Estimates for ideal, clean interfaces

Compound & Functional & Remark & Result \\
\hline
fcc Co(110)/bcc K(111) & estimated r2SCAN+rVV10 & - & ideal work of separation (W$_{sep}$) 1.1 J m-2 \\
tetragonal TaO$_2$(100)/rhombohedral CaPdF$_6$(01$\bar{1}$2) & estimated r2SCAN+rVV10 & this method failed a lab check: work of separation & ideal work of separation (W$_{sep}$) 3.5 J m-2 \\
cubic Rb$_2$TeCl$_6$(111)/cubic PbS(111) & estimated r2SCAN+rVV10 & - & ideal work of separation (W$_{sep}$) 0.2 J m-2 \\
hexagonal LiPd(0001)/tetragonal Zr$_2$Si(211) & estimated r2SCAN+rVV10 & - & ideal work of separation (W$_{sep}$) 3.5 J m-2 \\
tetragonal Nb$_4$N$_5$(001)/orthorhombic antiperovskite Sr$_3$SiO(100) & estimated r2SCAN+rVV10 & this method failed a lab check: work of separation & ideal work of separation (W$_{sep}$) 1.6 J m-2 \\
hexagonal Ti$_5$Si$_3$(10$\bar{1}$0)/SiO$_2$(100) [I$\bar{4}$2d] & estimated r2SCAN+rVV10 & this method failed a lab check: work of separation & ideal work of separation (W$_{sep}$) 3.2 J m-2 \\
Al$_3$Sc(111)/CoSi(001) (FeSi structure) stack & estimated r2SCAN+rVV10 & this method has passed no lab check, and failed one on pairs that react & separation work 3 J m-2 \\
Cmc21 Al4CO4(010) on R-3m CuCrO2(1-102) & estimated r2SCAN+rVV10 & - & ideal work of separation (W$_{sep}$) 1.2 J m-2 \\
tetragonal Nb$_4$O$_5$(100)/orthorhombic AgCuS(110) & estimated r2SCAN+rVV10 & this method failed a lab check: work of separation & ideal work of separation (W$_{sep}$) 2 J m-2 \\
hexagonal NbSe$_2$(0001)/trigonal ZrTe$_2$(0001) & estimated r2SCAN+rVV10 & - & ideal work of separation (W$_{sep}$) 0.3 J m-2 \\
B2 HoRh(100)/hexagonal TaS$_2$(0001) & estimated r2SCAN+rVV10 & - & ideal work of separation (W$_{sep}$) 2.8 J m-2 \\
Sb(0001)/ScN(001) (rock salt structure) stack & estimated r2SCAN+rVV10 & this method failed its lab check & separation work 0.5 J m-2 \\